Output of a DFT surrogate for known or invented materials (not first-principles results)

Calculations on TaVMoRe [F-43m] with ML-r2SCAN yield a G-modulus of 112 GPa.
Calculations on Ca2PtIrO6 [C2/m] with ML-HSE06 yield an ε_inf of 7.20.